A fitted model's guesses for materials that may not exist (not calculations)

With an ML model of a dielectric-dependent hybrid+SOC, we obtain for the junction between β-Al0.75In0.5Ga0.75O3 and β-Ga2O3, coherently strained to (010)-oriented β-Al0.75Ga1.25O3 (remark: this method failed a lab check) a conduction band step from β-Al0.75In0.5Ga0.75O3 to β-Ga2O3 of 0.11 eV.

With an ML model of a dielectric-dependent hybrid+SOC, we obtain for the junction between β-(In0.125Ga0.875)2O3 and β-(Al0.375Ga0.625)2O3, coherently strained to (010)-oriented β-Al0.25In0.25Ga1.5O3 (remark: this method failed a lab check) a conduction band step from β-In0.25Ga1.75O3 to β-Al0.75Ga1.25O3 of 0.94 eV.

Calculations on NaNbO3/Sr0.5Ca0.5Hf0.25Sn0.75O3 on SrTiO3(001) with an ML model of a dielectric-dependent hybrid+SOC (remark: this method failed a lab check) yield a conduction band step from NaNbO3 to Sr0.5Ca0.5Hf0.25Sn0.75O3 of 1.79 eV.

With an ML model of a dielectric-dependent hybrid+SOC, we obtain for β-Al1.25In0.25Ga0.5O3/β-Al0.25Ga1.75O3 on β-Al0.25Ga1.75O3(010) (remark: this method failed a lab check) a conduction band step from β-Al1.25In0.25Ga0.5O3 to β-Al0.25Ga1.75O3 of -0.49 eV.